compound	symmetry	case	functional	remark	result
KAl9Tl2Ag9Au30	P6/mmm	-	ML-r2SCAN	-	intrinsic resistivity at 300 K 18.7 micro-ohm cm
P-43m Cu3NbSe4(110) on I-42d CuInSe2(110)	-	-	ML-r²SCAN+rVV10 with HSE06 band edges	-	valence band offset (film relative to the substrate) -0.03 eV
Hf3TiCo2O9	Cmcm	-	ML-r²SCAN+U and HSE06	-	static k value 19.5
YCuS₂ (100)/Nb₂O₅ (100) stack	-	-	ML-r²SCAN+rVV10	this method failed a lab check	ideal work of separation (W_sep) 0.76 J m⁻²
C₁₂H₁₂CoAs₁₀O₂	Aea2, no. 41	-	ML-r²SCAN+rVV10	-	mh 6.1 m0
In4Ga8Hg3Se21	P422	-	ML-HSE06	-	electronic part of the relative permittivity (εel) 7.27
ordered Ba₃SbTe₁.₅S₀.₅	C2/m, no. 12	-	ML-r²SCAN+rVV10	-	enthalpy of formation -1.83 eV atom⁻¹
Li (110)/CoPt (100) stack	-	-	ML-r²SCAN+rVV10	this method failed a lab check	ideal work of separation (W_sep) 3.27 J m⁻²
AgCuF3	C2/c	at 300 K	ML-r2SCAN	-	κL (isotopically pure) 1.05 W/mK
ErAu₂/AlGaAs₂ (001) stack	-	-	ML-r2SCAN	-	interfacial energy 0.38 J m⁻²
Si0.71875Ge0.25Sn0.03125/GaAs0.8125Sb0.1875 on GaAs(110)	-	-	ML-HSE06+SOC	this method failed a lab check	valence band offset (first layer relative to the second layer) -0.16 eV
I-42d AgAlS2(101) on I41/a ZrGeO4(001)	-	-	ML-r²SCAN+rVV10 with HSE06 band edges	-	valence band offset (film relative to the substrate) 3.12 eV
Pt3B	P6322	(10-10) surface	ML-r2SCAN	-	surface energy 1.53 J m⁻²
F₆Sn₂Sr(001) surface	P1̄, no. 2	from the bulk band edges	ML-r²SCAN+rVV10	-	VBM depth below vacuum 5.94 eV
WCo3Si4	R3	-	ML-r2SCAN	-	estimated band-gap energy 0.00 eV
In₀.₃₇₅Ga₀.₆₂₅As/Al₀.₆₂₅Ga₀.₃₇₅As on InP(001)	-	-	ML-HSE06+SOC	this method failed a lab check	valence band offset (first layer relative to the second layer) 0.22 eV
La₆O₁₂W	R3̄, no. 148	V_O migration, ion charge: -2, path: the easiest	ML-HSE06 on a learned potential's paths	-	migration barrier 0.89 eV
CaAl₂/AlN (0001) stack	-	-	ML-r²SCAN with HSE06 band edges	this method failed a lab check	Ec − EF at the interface 2.45 eV
F₆RaSr₂	I4/mmm, no. 139	-	ML-r2SCAN	-	average electron effective mass 0.52 m0
amorphous SiO2/HfO2 with an oxide layer of 75% Nb and 25% Ti	-	-	ML-r2SCAN	a learned potential made the glass; this method failed a lab check; the HfO2 is largely crystalline	gate threshold voltage shift -0.198 V
HfZrLuYOx glass (Hf:Zr:Lu:Y = 64:15:12:9)	-	-	ML-r²SCAN with HSE06's shift	a learned potential made the glass; this method failed a lab check	estimated Tauc gap 5.38 eV
GeZnAlOx glass (Ge:Zn:Al = 60:21:19)	-	-	ML-r²SCAN+rVV10	a learned potential made the glass	E_form -1.96 eV atom⁻¹
PtCu2La	P4/mmm	-	ML-r2SCAN	-	plasma frequency 4.80 eV
K4CaUHf4O14	C2/m	-	ML-HSE06	-	estimated band-gap energy 3.89 eV